Surrogate-model predictions.

H2V4O11 (C2/m), Mo on V's site; ML-DD-RSH-CAM (remark: further charges may be stable); (0/+1) level relative to the valence band maximum 2.9 eV
ordered Mg0.5Cd0.5Te (P3m1), Cd interstitial (Cd(i)); ML-r²SCAN+rVV10 with HSE06 band edges (remark: further charges may be stable); (0/+1) level relative to the valence band maximum 1.5 eV
CuGa2AsTe2 (I-4m2), Pt on Ga's site; ML-DD-RSH-CAM (remark: further charges may be stable); (0/+1) level relative to the valence band maximum 0.2 eV
Ta2Ba4O9 (P2_1/c), O vacancy defect (Vac(O)); ML-HSE06 (remark: further charges may be stable); (0/+1) level relative to the valence band maximum 4.2 eV